formula & space group & case & theory & remark & result \\
\hline
RhCrTi & P6₃/mmc, hexagonal & - & ML-r2SCAN & - & unscreened plasma energy of free electrons 2.97 eV \\
SnIn₃O₆ & R3, rhombohedral & - & ML-r2SCAN & - & interband ε2 (1 eV) 0.447 \\
TlTeCl & P2₁/c, monoclinic & - & ML-HSE06 & - & estimated least direct gap 1.94 eV \\
Sm2Cu2SiO7 & Pnma & at 300 K & ML-r2SCAN & - & lattice thermal conductivity in 100 nm grains 2.20 W/(m K) \\
Y₂SbSe₅ & Pbam, orthorhombic & - & ML-r2SCAN+rVV10 & - & resistivity times mean free path 50.9 ×10⁻¹⁶ Ω m² \\
AuGa in contact with Ge(001) & - & - & ML-r2SCAN with HSE06 band edges & this method failed a lab check & hole barrier -0.03 eV \\
Pd₂Ir₇Al₂La₃ & P3̄1m, trigonal & - & ML-r2SCAN & - & bulk over shear modulus 2.67 \\
MnPbF₅ & C2/c, monoclinic & (0 0 1) surface & ML-r2SCAN+U & - & filled surface states above valence top 0.175 eV \\
Fe₂O₃H₃Br & C2/m, monoclinic & - & ML-r2SCAN+U shifted to the HSE06 gap & - & birefringence at long wavelengths 0.028 \\
W₂Nb₂Ce₅O₁₇ & P1̄, triclinic & - & ML-r2SCAN+U & - & estimated band gap with spin-orbit coupling 0.24 eV \\
magnesium silicon phosphide & I4̄2d, tetragonal & (1 1 0) surface, from the bulk band edges & ML-r2SCAN & - & electron affinity 4.02 eV \\
C₁₁H₁₄AuCl₄NOSe & P1̄, triclinic & - & ML-r2SCAN+rVV10 shifted to the HSE06 gap & - & birefringence at long wavelengths 0.35 \\
Nb6Al6AgAu & P2/c & - & ML-r2SCAN & - & Poisson ratio 0.273 \\
In₃NaO₂F₆ & P3̄m1, trigonal & - & ML-r2SCAN shifted to the HSE06 gap & - & onset of direct absorption at 1 per μm 4.84 eV \\
CoScC₂S₆ & P1̄, triclinic & - & ML-r2SCAN shifted to the HSE06 gap & - & direct absorption at 589 nm 0.4 per μm \\
Mo₂SeS₂O & P3m1, trigonal & - & ML-rev-vdW-DF2 & - & net moment 0.000 μB per atom \\